Machine-learning estimates, not calculations

ML-predicted r²SCAN+rVV10 gives P6/mmm ThNi2(10-11) on P21/c LaTaO4(001) (remark: this method failed a lab check: work of separation) an ideal work of separation (W_sep) of 1.65 J/m^2.